amorphous Al₀.₄₁Si₀.₃Sr₀.₁₉Ti₀.₁Ox; ML-r²SCAN (remark: a learned potential made the glass); energy of formation (E_form): -3.1 eV/atom